Machine-learning estimates, not calculations

Formula, Functional, Remark, Interface separation energy [J m-2]
tetragonal dihafnium silicide (101) grown on fcc nickel(111), ML-r2SCAN+rVV10, -, 4
I4/mcm Ir3Si(001) on P-3m1 CaMg2As2(0001), ML-r2SCAN+rVV10, this method failed a lab check: work of separation, 2.17
α-BaCu2S2(101) grown on cubic sodium selenide (111), ML-r2SCAN+rVV10, -, 0.35
R32 Ni3Se2(10-11) on I4/mmm Ba2ZnN2(001), ML-r2SCAN+rVV10, this method failed a lab check: work of separation, 0.94